Estimated by a model fitted to DFT

Nb<sub>4</sub>AlC<sub>3</sub>(0001) grown on NbIr<sub>3</sub>(100) | ML-predicted r2SCAN+rVV10 | W<sub>sep</sub>: 6.26 J m-2
platinum digermanide (110) grown on rhodium(100) | ML-predicted r2SCAN+rVV10 | W<sub>sep</sub>: 3.85 J m-2
thorium(111) grown on indium monosulfide (101) | ML-predicted r2SCAN+rVV10 (remark: this method failed a lab check: work of separation) | W<sub>sep</sub>: 2.15 J m-2
Fd-3m LiZn(100) on R-3m Y2C(0001) | ML-predicted r2SCAN+rVV10 | W<sub>sep</sub>: 1.74 J m-2
PtSb(10-10) grown on Zr<sub>2</sub>Ni(101) | ML-predicted r2SCAN+rVV10 | W<sub>sep</sub>: 3.1 J m-2
I41/amd Mo2N(100) on Pnnm OsSb2(010) | ML-predicted r2SCAN+rVV10 (remark: this method failed a lab check: work of separation) | W<sub>sep</sub>: 2.06 J m-2
Pnma CoB(001) on Fm-3m YB12(111) | ML-predicted r2SCAN+rVV10 | W<sub>sep</sub>: 5.33 J m-2
Im-3m Ra(100) on C2/m AlNbO4(001) | ML-predicted r2SCAN+rVV10 (remark: this method failed a lab check: work of separation) | W<sub>sep</sub>: 0.64 J m-2
antimony(01-15) grown on SrCaGe(001) | ML-predicted r2SCAN+rVV10 (remark: this method failed a lab check: work of separation) | W<sub>sep</sub>: 1 J m-2
gallium(010) coating on rock salt-type zirconium nitride (110) | ML-predicted r2SCAN+rVV10 (remark: this method has passed no lab check, and failed one on pairs that react) | W<sub>sep</sub>: 2.43 J m-2
platinum(001) coating on rock salt-type magnesium oxide (001) | ML-predicted r2SCAN+rVV10 (remark: this method failed a lab check: a work of adhesion's change between two substrates) | W<sub>sep</sub>: 1.12 J m-2
copper germanium selenide (010) grown on yttrium chromite (001) | ML-predicted r2SCAN+rVV10 | W<sub>sep</sub>: 1.25 J m-2